Predictions of a model fitted to DFT for possibly hypothetical materials:

Cs2SrGeO4 in Pc, No. 7 by ML-r2SCAN → hole effective mass mh* 9.1 m₀